Surrogate-model predictions for possibly hypothetical materials (not calculations):

Calculations on YAg3OBr4 (space group P4/nmm) with ML-r2SCAN yield a formation energy of -1.3 eV per atom.